Te-doped Cu at 700 K by ML-r²SCAN -> free energy of segregation to grain boundaries -0.93 eV